Machine-learning estimates (not simulated directly):

When In6AgBa [P4/mmm] is calculated with ML-DFT (r2SCAN), the theoretical density is 6.95 g/cc.

When Rh2Ag2Ca2Ba3S4O5 [P3m1] is calculated with ML-DFT (r2SCAN), the maximum ω_LO(Γ) is 642 cm^-1.

We ran ML-DFT (r2SCAN) on ReGaNbZr2O10 [I-4] and found that its net spin moment is 0.000 μ_B/atom.

When CaSc5Mn6 [Immm] is calculated with ML-DFT (r2SCAN), the elastic stiffness constant C13 is 30 GPa.

When Mn4Ba4SbAs3F28 [R-3m] is calculated with ML-r²SCAN+U, the largest sphere-integrated spin magnetic moment is 4.26 μB.

When Ba2PbBr6 [C2/m] is calculated with ML-r²SCAN+rVV10, the energy separation to the next conduction band is 0.50 eV.

We ran ML-DFT (r2SCAN) on ScZr2Al6 [P6/mmm] and found that its ε_2^inter(1 eV) is 23.9.

When AlTlSe3 [Cc] is calculated with ML-DFT (r2SCAN), the maximum thickness-mode electromechanical coupling coefficient k_t² is 4.93 %.

When RbNaSiF6 [P312] is calculated with ML-r²SCAN shifted to the HSE06 gap, the limiting efficiency of a 0.5-micrometre-thick solar cell based on the direct absorption spectrum is 0.0 %.

When Bi8LiRb2K7Cs14Cl48 [P21/c] is calculated with ML-r²SCAN+rVV10 shifted to the HSE06 gap, the Abbe number is 23.9.

We ran ML-DFT (r2SCAN) on magnesium silicon nitride [I-42d] and found that its density-of-states mass of conduction electrons is 0.48 m0.

We ran ML-DFT (r2SCAN) on Pt3Mg2Si2 [R3m] and found that its B/G ratio is 2.81.

We ran ML-DFT (r2SCAN) on Mo2V7 [C2/m] and found that its ρ × λ (best axis) is 5.61 ×10⁻¹⁶ Ω m².

When Gd4Ni2Si2Ga [Pnma] is calculated with ML-DFT (r2SCAN), the maximum local magnetic moment is 7.3 μB.

We ran ML-r²SCAN+rVV10 shifted to the HSE06 gap on C5H4NBr3 [C2/m] and found that its direct optical absorption onset E_onset at 10 μm⁻¹ is 3.88 eV.

When Np2PN2 [P-3m1] is calculated with ML-DFT (r2SCAN), the spectral width of the indefinite-permittivity range is 0.000 eV.

When YCr6S8 [R-3] is calculated with ML-DFT (r2SCAN), the Young's modulus (Y) is 94 GPa.

We ran ML-r²SCAN+rVV10 on Pu4UTl5S10 [R-3m] and found that its hole density-of-states effective mass is 9.0 m0.

When Sc2Ba3O5Te [P4/mmm] is calculated with ML-DFT (r2SCAN), the integrated intensity of the strongest infrared absorption band is 4224 km/mol.

We ran ML-DFT (r2SCAN) on SnTc5 [Cmmm] and found that its volume-normalised absorption cross-section of a small spherical particle in water over 700–1350 nm is 2.92 μm²/μm³.

We ran ML-r²SCAN+U on FeInMoO6 [P42nm] (at 300 K) and found that its lattice heat diffusivity is 2.03 mm²/s.

We ran ML-DFT (r2SCAN) on Ga2In13Zn3P3S15 [Pbcn] and found that its predicted E_g^dir is 1.35 eV.

When Ti2CoSe4 [C2/m] is calculated with ML-DFT (r2SCAN), the magnetic polarization J is 0.022 T.

When SnTa3S [Pm-3m] is calculated with ML-DFT (r2SCAN), the ω_max is 353 cm^-1.

We ran ML-DFT (r2SCAN) on Co5Pd5B2 [F-43m] and found that its vibrational free energy at 100 K is 35.9 meV/atom.

We ran ML-DFT (r2SCAN) on Nb2Pr2O7Cl2 [C2/m] and found that its integrated intensity of the strongest infrared absorption band is 3532 km/mol.

We ran ML-DFT (r2SCAN) on GaIn4S4 [I4/m] and found that its reflectance at the local minimum of the reflection spectrum is 30.8 %.

When CsCBr3 [Pm-3m] is calculated with ML-r²SCAN with spin–orbit coupling, the spin-splitting energy ΔE (CB) is 0.0 meV.

We ran ML-DFT (r2SCAN) on NiAg4Cr5 [P4/mmm] and found that its elastic stiffness constant C66 is 42.0 GPa.

When Au3Ga2AlMg7Ba [P-4m2] is calculated with ML-DFT (r2SCAN), the g(E_F) is 0.352 per eV per atom.

We ran ML-DFT (r2SCAN) on In4NiBa [Cmcm] and found that its R(633 nm) is 67.3 %.

When Pt2Sn3Hf [P4mm] is calculated with ML-DFT (r2SCAN), the universal anisotropy index A^U is 0.39.